Surrogate-model predictions

According to ML-predicted HSE06, Ag on the Mg sublattice and the Ti_Mg substitutional defect side by side in MgO (space group Fm-3m) (remark: shallow levels aren't counted) has a E(+1/0) − E_VBM of 3.56 eV.

According to ML-estimated HSE06, the first-neighbour pair formed by the C-on-O substitution and La substituting for Zn in wurtzite ZnO (space group P63mc) (remark: shallow levels aren't counted) has a ε(+5/+4) − E_V of 0.11 eV.

According to ML-estimated HSE06, an In_B substitution paired with scandium on the boron site in hexagonal BN (remark: shallow levels aren't counted) has a +2/+1 charge-state transition energy above the VBM of 0.03 eV.

At the surrogate HSE06 level, Cl on the C sublattice with a single Si vacancy as its nearest neighbour in 3C-SiC (remark: shallow levels aren't counted) shows a ε(+2/+1) − E_V of 0.9 eV.

At the estimated HSE06 level, the Cl_As-Te_As pair in zinc-blende AlAs (remark: shallow levels aren't counted) shows a +3/+1 thermodynamic level (from VBM) of 0.94 eV.

At the ML-predicted HSE06 level, silicon on the zirconium site beside substitutional lithium on the zirconium sublattice in monoclinic ZrO2 (remark: shallow levels aren't counted) shows an energy of the 0/-1 transition above the valence band top of 1.08 eV.

At the estimated HSE06 level, Mo on the In sublattice in the first coordination shell of Sn substituting for In in ZB InP (remark: shallow levels aren't counted) shows a E(+3/+2) − E_VBM of 0.18 eV.

At the ML-predicted HSE06 level, Sc on Ti's site next to a vacancy of Ti in rutile TiO2 (remark: shallow levels aren't counted) shows a transition level for 0/-1 relative to the VBM of 0.59 eV.

At the ML-estimated HSE06 level, substitutional Li on the Al sublattice next to a Cr interstitial in alpha-Al2O3 (remark: shallow levels aren't counted) shows a (+1/0) level measured from the valence band maximum of 2.54 eV.

According to ML-HSE06, the Al_Si-Na_Si complex in beta-Si3N4 (space group P63/m) (remark: shallow levels aren't counted) has a transition level above valence band (+1/0) of 0.29 eV.

At the ML-estimated HSE06 level, the 1NN complex of one C atom in place of a host O atom with one K atom in an interstitial position in β-Ga2O3 (space group C2/m) (remark: shallow levels aren't counted) shows a position of the +3/+1 level above the VBM of 1.98 eV.

At the estimated HSE06 level, Ag on the Ga site next to a Zn atom occupying a Ga site in cubic GaAs (remark: shallow levels aren't counted) shows a 0/-1 ionization level above the VBM of 0.12 eV.